Surrogate-model predictions

## 4H-SiC, Bi_Si-H_i complex
ML-predicted HSE06 results
binding energy at E_F = mid-gap: 0.61 eV